Machine-learning estimates, not calculations

| formula | space group | case | functional | result |
|---|---|---|---|---|
| sapphire (Al₂O₃) | - | pair made of phosphorus substituting for aluminum and interstitial copper | surrogate hybrid DFT (HSE06) | complex binding energy for P_{Al}•• + Cuᵢ• ⇌ (P_{Al}-Cuᵢ)••• (positive means attraction) -0.34 eV |
| HfO2 | Pca21 | C on O's site next to Lu on Hf's site | surrogate hybrid DFT (HSE06) | complex binding energy for C_{O}•• + Lu_{Hf}′ ⇌ (C_{O}-Lu_{Hf})• (positive means attraction) 0.6 eV |
| cubic BAs | F-43m | Be on B's site next to Ga on B's site | surrogate hybrid DFT (HSE06) | complex binding energy for neutral defects (positive means attraction) 0.1 eV |
| beta-Ga2O3 | C2/m | As on Ga's site next to N on O's site | ML-estimated hybrid DFT (HSE06) | complex binding energy for Fermi level at the host's own trapped hole's level (positive means attraction) -2.54 eV |
| ZrHfO₄ | Pc | pair made of copper substituting for hafnium and lanthanum substituting for zirconium, ordered mixed crystal | ML-predicted hybrid DFT (HSE06) | complex binding energy for Cu_{Hf}′′′ + La_{Zr}′ ⇌ (Cu_{Hf}-La_{Zr})′′′′ (positive means attraction) -0.06 eV |
| Si | - | pair made of interstitial chlorine and interstitial lithium | surrogate hybrid DFT (HSE06) | complex binding energy for Fermi energy at the conduction band edge (positive means attraction) 0.68 eV |
| anatase TiO2 | I41/amd | B on Ti's site next to interstitial Ti | ML-estimated hybrid DFT (HSE06) | complex binding energy for B_{Ti}′ + Tiᵢ•• ⇌ (B_{Ti}-Tiᵢ)• (positive means attraction) 1.64 eV |
| GaN | - | pair made of calcium substituting for gallium and a native nitrogen interstitial | surrogate hybrid DFT (HSE06) | complex binding energy for Fermi energy at mid-gap (positive means attraction) 0.91 eV |
| cubic Sc₂O₃ | - | pair made of fluorine substituting for oxygen and nitrogen substituting for oxygen | ML-estimated hybrid DFT (HSE06) | complex binding energy for F_{O}′ + N_{O}′ ⇌ (F_{O}-N_{O})′′ (positive means attraction) -0.06 eV |
| 3C-SiC | F-43m | Ga on C's site next to S on Si's site | ML-predicted hybrid DFT (HSE06) | complex binding energy for Fermi energy at mid-gap (positive means attraction) 2.27 eV |
| α-quartz SiO₂ | - | pair made of fluorine substituting for oxygen and a native oxygen interstitial | estimated hybrid DFT (HSE06) | complex binding energy for neutral defects (positive means attraction) 4.67 eV |
| 2H-WS₂ | P6₃/mmc | pair made of aluminum substituting for tungsten and barium substituting for tungsten | estimated hybrid DFT (HSE06) | complex binding energy for neutral defects (positive means attraction) 1.56 eV |
| tetragonal GeO₂ | - | pair made of niobium substituting for germanium and sulfur substituting for oxygen | ML-hybrid DFT (HSE06) | complex binding energy for Nb_{Ge}• + S_{O}•••• ⇌ (Nb_{Ge}-S_{O})••••• (positive means attraction) -0.87 eV |
| hafnon (HfSiO₄) | - | pair made of tellurium substituting for oxygen and interstitial copper | ML-predicted hybrid DFT (HSE06) | complex binding energy for Te_{O}•• + Cuᵢ•• ⇌ (Te_{O}-Cuᵢ)•••• (positive means attraction) -0.79 eV |
| monoclinic ZrO₂ | - | pair made of titanium substituting for zirconium and interstitial iron | ML-predicted hybrid DFT (HSE06) | complex binding energy for neutral defects (positive means attraction) 0.73 eV |
| GaAs | - | pair made of chlorine substituting for arsenic and tellurium substituting for arsenic | surrogate hybrid DFT (HSE06) | complex binding energy for Cl_{As}•• + Te_{As}• ⇌ (Cl_{As}-Te_{As})••• (positive means attraction) -0.48 eV |